amorphous Fe73Co14Zr10B3 alloy by ML-r²SCAN (remark: a learned potential made the glass) => mass density 7.63 g/cm3
Ag2ZnSiTe2S2 (100) (C2, No. 5), from the bulk band edges by ML-r²SCAN => ionisation energy 4.95 eV
a-Y0.74Bi0.26O1.5 by ML-r2SCAN+rVV10 (remark: a learned potential made the glass) => energy of formation from the elements -3.18 eV atom⁻¹
amorphous Mo74W12Ta10P4 alloy by ML-r²SCAN (remark: a learned potential made the glass) => energy of formation from the elements 0.25 eV atom⁻¹
ZrRu/CdS(0001) interface by ML-r²SCAN => interfacial energy -0.07 J m⁻²
V-ended VB2(0001)–Rh(111) interface by ML-r2SCAN+rVV10 (remark: this method failed a lab check) => W_sep 6.17 J m⁻²
Fr5RbH6 (C2/m) by ML-HSE06 => estimated band-gap energy 2.81 eV
Mg-ended KMgF3(001)–Na(110) interface by ML-r2SCAN+rVV10 (remark: this method failed a lab check) => W_sep 0.32 J m⁻²
CuAu(101) on NbN(110) (rock salt structure) by ML-r2SCAN+rVV10 (remark: this method failed a lab check) => W_sep 2.63 J m⁻²
ZnAl2Te4 (P-42m, No. 111) by ML-r²SCAN => formation energy from the elements -0.56 eV atom⁻¹
PbZr0.25Hf0.75O3/CaZrO3 heterojunction on SrTiO3(001) by an ML model of a dielectric-dependent hybrid with spin–orbit coupling (remark: this method failed a lab check) => valence band lineup (PbZr0.25Hf0.75O3 measured from CaZrO3) 1.18 eV
MgFeF4 (012) (P-1, No. 2) by ML-r2SCAN+U => surface energy γ 0.62 J m⁻²
Bi2SnTe4 (Aea2), temperature: 300 by ML-r²SCAN => isotopically pure average lattice thermal conductivity at 300 K (r2SCAN, BTE) 0.89 W/mK
double-layer Zr(OH)2 by ML-r2SCAN+rVV10 (remark: this method failed a lab check) => work of separation W_sep 0.636 J m⁻²
C11H15N3O4S (P-1, No. 2) by ML-r2SCAN+rVV10 (remark: without LO-TO splitting) => top zone-centre optical mode 3314 1/cm
Zr5MnRu4 (Amm2, No. 38) by ML-r²SCAN => plasma frequency 3.49 eV
PtZrO4 (Cmmm, No. 65) by ML-r²SCAN => clamped-ion permittivity ε∞ computed with the r2SCAN functional 6.70
TiO2 (P42/mnm), interstitial Co, in the growth that favours it most by ML-r2SCAN with HSE06 band edges (remark: further charges may be stable) => defect formation enthalpy with the Fermi energy at midgap -0.48 eV
MnTeO3 (R32, No. 155) by ML-HSE06 => electronic dielectric constant 4.14
a-Se75As16Ge9 by ML-r2SCAN+D3 (remark: a learned potential made the glass) => form. energy -0.03 eV atom⁻¹
1L-PtSe2 contacted by ZrSiTe by ML-r2SCAN+rVV10 => unrelaxed work of separation W_sep 0.27 J m⁻²
CsRbHgCl4 (P21/m) by ML-r2SCAN+rVV10 => mh 1.72 mₑ
Ba2FeWO8 (I-4) by ML-r²SCAN => modulus of rigidity 23.0 GPa
Cu2HgSiTe2Se2 (001) (C2, No. 5), from the bulk band edges by ML-r2SCAN+rVV10 => ionisation energy 4.74 eV
ZrCoGe (010) (Pnma, No. 62) by ML-RPBE => DFT (RPBE) adsorption energy for H* -0.87 eV
Ba2HfO4 (I4/mmm, No. 139), niobium incorporated on the hafnium sublattice (NbHf) by ML-HSE06 (remark: further charges may be stable) => transition level ε(0/-) measured from the VBM 4.45 eV
a-Ge66S27Sb7 by ML-r2SCAN+rVV10 (remark: a learned potential made the glass) => energy of formation from the elements 0.01 eV atom⁻¹
ordered YHg2.5Zn1.5 (Cmmm, No. 65) by ML-r²SCAN => bulk modulus 74 GPa
Cs2Cr3Cl2F6 (P21/c, No. 14) by ML-r2SCAN+U and HSE06 => electronic dielectric constant 2.58
amorphous Si71Cu29 oxide by ML-r2SCAN+rVV10 (remark: a learned potential made the glass) => Young's modulus 61 GPa
Sb6SnSe10 (R-3m, No. 166) by ML-r2SCAN+rVV10 => estimated band-gap energy 0.14 eV
Ba3SnO (310) (Pm-3m, No. 221) by ML-r2SCAN+rVV10 => surface energy γ 0.75 J m⁻²